Task: estimate the ML-r²SCAN+rVV10 with HSE06 band edges result for P42/nmc ZrO2(001) on Pmn21 Cu3PSe4(010).
Answer: E_v(film) - E_v(substrate) -3.41 eV

Task: estimate the ML-r²SCAN+rVV10 with HSE06 band edges result for tetragonal Sr4P2O(001) on top of monoclinic TaON(111).
Answer: E_v(film) - E_v(substrate) 2.22 eV